| compound | symmetry | theory | electrical resistivity at 300 K [uOhm cm] |
|---|---|---|---|
| V4Ge2Bi12Pd6Rh13 | P31m | ML-r2SCAN meta-GGA | 105 |
| Sr2Zn3Ge21PdRh7 | #99 | ML-PBEsol with spin–orbit coupling | 67 |
| AlV4B3C4 | Pmm2 | ML-r2SCAN meta-GGA | 32.9 |
| LaMgPd | Pnma | ML-r2SCAN meta-GGA | 58 |
| YbFe | Pm-3m | ML-PBEsol with spin–orbit coupling | 24.1 |
| intermetallic LaPd9Zn3 | #162 | ML-r2SCAN meta-GGA | 18.8 |
| CuFe2Ga4KAs3 | #1 | ML-r2SCAN meta-GGA | 109 |
| Co5SnPd | P-62m | ML-r2SCAN meta-GGA | 12.9 |
| ZrHf3C2Sb2 | #146 | ML-r2SCAN meta-GGA | 26.0 |
| sodium magnesium oxide NaMg2O | #67 | ML-r2SCAN meta-GGA | 8.7 |
| Be3Si2BW3 | #194 | ML-DFT (PBEsol) | 32.7 |
| L12 Pd3Ag | - | ML-r2SCAN meta-GGA | 7.0 |
| GaV3U4Sb2Te4 | #194 | ML-r2SCAN meta-GGA | 142 |
| magnesium rhodium germanide MgRhGe4 | #140 | ML-PBEsol with spin–orbit coupling | 47 |
| Na2Ca2AlSi6Ge | P4/mmm | ML-r2SCAN meta-GGA | 35.5 |
| calcium rhodium phosphide Ca2Rh6P5 | #139 | ML-r2SCAN meta-GGA | 38.0 |
| Ba2Ir3Al5 | Ibam | ML-r2SCAN meta-GGA | 91 |
| Pt8CoZn6AlLa3 | #160 | ML-PBEsol with spin–orbit coupling | 49 |
| intermetallic YbCdSn | #189 | ML-PBEsol with spin–orbit coupling | 55 |
| iron gallium silicide Fe5Ga2Si | #123 | ML-r2SCAN meta-GGA | 28.1 |
| intermetallic TaCu2Al7 | #128 | ML-DFT (PBEsol) | 27.7 |
| YAg2 | Fd-3m | ML-r2SCAN meta-GGA | 26.3 |
| trüstedtite (trinickel tetraselenide) | - | ML-r2SCAN meta-GGA | 33.9 |
| lanthanum zirconium nitride LaZrN2 | #123 | ML-DFT (PBEsol) | 23.8 |